formula & symmetry & case & method & remark & (-/0) acceptor level above the valence band [eV] \\
\hline
Ba2B4Se13 & #14 & bromine atom occupying a selenium lattice site (Br_Se) & ML-HSE06 & further charges may be stable & 0.94 \\
RbBSe3 & #14 & vacancy on the boron sublattice (V_B) & ML-HSE06 & further charges may be stable & 0.82 \\
orthorhombic ZnAs & - & carbon atom occupying an arsenic lattice site (C_As) & ML-HSE06 & further charges may be stable & 0.00 \\
stannite Cu2CdGeS4 & - & vacancy on the copper sublattice (V_Cu) & ML-r2SCAN+rVV10 with HSE06 band edges & further charges may be stable & 0.05 \\
ordered BeTe0.5Se0.5 & #122 & lithium atom occupying a beryllium lattice site (Li_Be) & ML-HSE06 & further charges may be stable & 0.33 \\
CdSiAs2 & I-42d & Al on Si's site & ML-HSE06 & further charges may be stable & 0.02 \\
Li2Mg2(SO4)3 & #60 & nitrogen atom occupying an oxygen lattice site (N_O) & ML-r2SCAN with HSE06 band edges & further charges may be stable & 3.13 \\
K3NbSe4 & #62 & arsenic atom occupying a selenium lattice site (As_Se) & ML-DD-RSH-CAM & further charges may be stable & 1.76 \\
Sr6ScAl(BO3)6 & R-3 & N on O's site & ML-HSE06 & further charges may be stable & 2.72 \\
Cu2GaBS4 & I-4 & V on Cu's site & ML-HSE06 & further charges may be stable & 2.42 \\
Cu2CdSiTe4 & #121 & magnesium atom occupying a cadmium lattice site (Mg_Cd) & ML-HSE06 & further charges may be stable & 1.63 \\
KCr3Se3 & #176 & nitrogen atom occupying a selenium lattice site (N_Se) & ML-HSE06 & further charges may be stable & 0.82 \\
Al4B6O15 & #146 & nitrogen atom occupying an oxygen lattice site (N_O) & ML-HSE06 & further charges may be stable & 3.24 \\
Mg3HgS4 & Pmn21 & Li on Hg's site & ML-r2SCAN with HSE06 band edges & further charges may be stable & 0.89 \\
NaAlP2S6 & #5 & vacancy on the sulfur sublattice (V_S) & ML-DD-RSH-CAM & further charges may be stable & 3.42 \\
K2Zn6O7 & #189 & promethium atom occupying a potassium lattice site (Pm_K) & ML-HSE06 & further charges may be stable; 4f levels left out & 3.19 \\